C16H14TiO8 [C2/c] by ML-r²SCAN+rVV10 => effective mass of holes 7.5 m0
KCuCl3 [Cmcm] by ML-r²SCAN+U => effective mass of holes 3.14 m0
CsNb2Co3F16 [Pc] by ML-r²SCAN+U => effective mass of holes 48 m0
Pr3UO6Cl3 [P63/m] by ML-r2SCAN meta-GGA => effective mass of holes 1.66 m0
TiVSe2I2 [P3m1] by ML-r²SCAN+rVV10 => effective mass of holes 3.4 m0
lithium lutetium gallium fluoride Li16LuGa3F28 [C2/c] by ML-r2SCAN meta-GGA => effective mass of holes 22.3 m0
Sc2Zr8O19 [P-4m2] by ML-r²SCAN+rVV10, averaged at 300 K => avg. m_h* 2.96 m0
RbY2TlS4 [Pnma] by ML-r²SCAN+rVV10 => effective mass of holes 0.87 m0
LaHBrF [R-3m] by ML-r2SCAN meta-GGA => effective mass of holes 2.72 m0
Ca7BeB2O18 [C2/c] by ML-r2SCAN meta-GGA => effective mass of holes 6.4 m0
Tl2CeAs3O9 [P63/m] by ML-r2SCAN meta-GGA => effective mass of holes 48 m0
Ba2InAs2F [P42/mcm] by ML-r²SCAN+rVV10 => effective mass of holes 0.66 m0
strontium phosphide Sr11P10 [Immm] by ML-r²SCAN+rVV10 => effective mass of holes 0.94 m0
SrSeO4 [C2/c] by ML-r²SCAN, averaged at 300 K, over all directions => avg. m_h* 4.5 m0
CsYSc2UGeO10 [P-1] by ML-r2SCAN meta-GGA => effective mass of holes 4.8 m0
francium palladium platinum sulfide Fr6Pd2PtS9 [Pmc21] by ML-r²SCAN+rVV10 => effective mass of holes 5.1 m0